Estimated by a model fitted to DFT

At the surrogate r2SCAN level, interstitially diffusing B in the +3 charge state in GeO2 (P3121) (α-quartz) shows an activation energy for migration of 0.83 eV.
At the ML-r2SCAN level, migration of interstitial Fe in SiC (F-43m) (3C, charge +1) shows a migration energy of 2.24 eV.
According to estimated r2SCAN, Ru on interstitial sites, q = +4 in HfO2 (monoclinic) has a rate-limiting migration barrier of 3.19 eV.
According to estimated r2SCAN, interstitial Sc diffusion in ZrO2 (P21/c) (monoclinic, charge +3) has a hopping barrier for long-range diffusion of 2.12 eV.
According to estimated r2SCAN, Si in interstitial configuration with charge +4 in rhombohedral LiTaO3 has a migration barrier of 2.39 eV.
According to ML-predicted HSE06, migration of interstitial Si in GaAs (F-43m) (zinc-blende, charge -2) has a migration barrier of 0.94 eV.
According to surrogate r2SCAN, Nb_i, q = +5 in bixbyite Sc2O3 has an activation energy for migration of 2.45 eV.
According to ML-estimated r2SCAN, antimony migration by the interstitial mechanism in BAs (F-43m) (zinc-blende, charge +3) has a migration barrier of 2.73 eV.
According to ML-predicted r2SCAN, Ni(In) diffusing via V(In), q = -2 in In2O3 (Ia-3) (bixbyite) has a rate-limiting migration barrier of 2.26 eV.
At the surrogate r2SCAN level, Br_int carrying total charge +1 in zinc-blende GaSb shows an energy barrier for diffusion (excluding formation) of 1.03 eV.
At the estimated HSE06 level, W on the Ga site paired with a Ga vacancy, q = -2 in β-Ga2O3 shows a migration energy of 3.06 eV.
According to ML-r2SCAN, Zn migration by the vacancy mechanism in Ir (Fm-3m) (fcc, on Ir's site, paired with a vacancy of Ir) has a migration barrier of 2.34 eV.
According to ML-estimated HSE06, the C interstitial in charge state 0 in La2O3 (hexagonal) has a long-range migration barrier of 1.69 eV.
At the estimated r2SCAN level, P atom at an interstitial site, q = -1 in TiO2 (I41/amd) (anatase) shows a long-range migration barrier of 1.48 eV.
At the surrogate HSE06 level, Ar in interstitial configuration in charge state 0 in crystalline InGaZnO4, with Ga and Zn ordered in rows shows a migration barrier of 0.96 eV.
At the estimated r2SCAN level, Cl migration by the interstitial mechanism in WS2 (P63/mmc) (bulk 2H, charge -1) shows a migration enthalpy of 0.92 eV.